Learned estimates of DFT results (not calculations)

crystal & method & remark & result \\
\hline
amorphous Nb0.8Si0.2O2.4/4H-SiC stack & ML-r²SCAN with hybrid band edges & a learned potential made the glass; this method failed a lab check & CBM of Nb0.8Si0.2O2.4 relative to 4H-SiC 0.0 eV \\
amorphous Al0.6Ta0.4O1.9 on InGaAs2 & ML-r²SCAN with hybrid band edges & a learned potential made the glass; this method failed a lab check & CBM of Al0.6Ta0.4O1.9 relative to InGaAs2 2.7 eV \\